According to ML-r2SCAN+D3, a-Si23Sb14S63 (remark: a learned potential made the glass) has a formation energy of -0.49 eV/atom.

According to ML-r2SCAN, amorphous 87SiO2·13Sc2O3 (remark: a learned potential made the glass) has a formation energy of -3.06 eV/atom.